# Predictions of a model fitted to DFT for real and hypothetical materials (not calculations)

Compound; Symmetry; Functional; Result
PtAlScO6; P4_2nm; ML-DFT (r2SCAN); phonon contribution to the Helmholtz free energy (T = 200 K) 68 meV/atom
AgIn5Se8 (001)/RbF (100) interface; -; ML-r2SCAN+rVV10; shortest distance across the interface 2.4 Å
BaHoCo2O5; Pmma; ML-r2SCAN+U shifted to the HSE06 gap; index of refraction n for 589 nm light 2.4
Zr4Sc8Ge9; P2/m; ML-DFT (r2SCAN); ε2^inter(1.5 eV) 20